Output of a DFT surrogate

At the ML-r2SCAN+rVV10 level, glassy Al₀.₆₇In₀.₁₄B₀.₁La₀.₀₉O₁.₁₃N₀.₂₅ (remark: a learned potential made the glass) shows an elastic modulus of 130 GPa.

According to ML-r2SCAN+rVV10, glassy Se₄₃Te₃₇Sb₂₀ (remark: a learned potential made the glass) has an elastic modulus of 19.1 GPa.